Machine-learning estimates, not calculations

Within estimated HSE06, the K_i-P_Ge complex in α-Ge (remark: shallow levels aren't counted) is found to have a (+2/0) thermodynamic transition level above the valence band edge of 0.54 eV.
The Cl_i-Zn_Sn complex in rutile SnO2 was studied in estimated HSE06, where its binding energy of the complex for Fermi energy at the valence band edge (> 0 is attractive) equals 0.77 eV.